Surrogate-model predictions

Fm-3m PrH2 (111) on a P63/mmc RhTe (10-11) substrate by surrogate r2SCAN+rVV10 => work of separation 2.12 J/m²
P4/mmm PdHg (101) on a R-3m Sr2NBr (10-11) substrate by surrogate r2SCAN+rVV10 (remark: this method failed a lab check: work of separation) => work of separation 0.74 J/m²
P63/mmc PdTe(10-11) on P6422 TaSi2(0001) by surrogate r2SCAN+rVV10 => work of separation 2.69 J/m²
C2/m CuAl (10-1) on a P4/nmm AgLaOS (001) substrate by surrogate r2SCAN+rVV10 (remark: this method failed a lab check: work of separation) => work of separation 2.11 J/m²
P63mc MoN (10-11) on an Im-3m Mo (110) substrate by surrogate r2SCAN+rVV10 => work of separation 4.97 J/m²
Ce (001) in contact with TaN-terminated ε-Fe2N-type Ta2N (−12−11) by surrogate r2SCAN+rVV10 (remark: this method has passed no lab check, and failed one on pairs that react) => work of separation 2.85 J/m²
Pm-3m Sc3InN (110) on a P4/nmm TaMoN (001) substrate by surrogate r2SCAN+rVV10 => work of separation 1.77 J/m²
Fm-3m ThN (111) on a P-3m1 Sc2C (01-11) substrate by surrogate r2SCAN+rVV10 => work of separation 2.24 J/m²